Machine-learning estimates, not calculations

film of Hf (0001) on SrTa4O11 (10-12)
functional: ML-r2SCAN+rVV10
remark: this method failed a lab check: work of separation
work of separation W_sep: 2.8 J m-2

I4/mmm Y2BiO2(101) on I222 Ag2BaSnSe4(001)
functional: ML-r2SCAN+rVV10
remark: this method failed a lab check: work of separation
work of separation W_sep: 1.1 J m-2